{"compound": "Ta3Ca on amorphous ZrO2", "method": "ML-DFT-r2SCAN", "remark": "a learned potential made the glass", "unrelaxed W_sep [J/m²]": 2.96}
{"compound": "Ti3Ta/a-HfO2 interface", "method": "ML-DFT-r2SCAN", "remark": "a learned potential made the glass", "unrelaxed W_sep [J/m²]": 4.05}
{"compound": "CuOs/a-ZrO2 interface", "method": "ML-DFT-r2SCAN", "remark": "a learned potential made the glass", "unrelaxed W_sep [J/m²]": 1.55}
{"compound": "crystalline HfNbN2 on amorphous ZrO2", "method": "ML-DFT-r2SCAN", "remark": "a learned potential made the glass", "unrelaxed W_sep [J/m²]": 1.81}
{"compound": "MoIr on amorphous SiO2", "method": "ML-DFT-r2SCAN", "remark": "a learned potential made the glass", "unrelaxed W_sep [J/m²]": 1.36}
{"compound": "CrSr/a-Al2O3 interface", "method": "ML-DFT-r2SCAN", "remark": "a learned potential made the glass", "unrelaxed W_sep [J/m²]": 2.36}
{"compound": "Pt3Tc/a-ZrO2 interface, with 4.5 interfacial O atoms per nm²", "method": "ML-DFT-r2SCAN", "remark": "a learned potential made the glass", "unrelaxed W_sep [J/m²]": 2.66}
{"compound": "Ru3Zn/a-ZrO2 interface", "method": "ML-DFT-r2SCAN", "remark": "a learned potential made the glass", "unrelaxed W_sep [J/m²]": 1.65}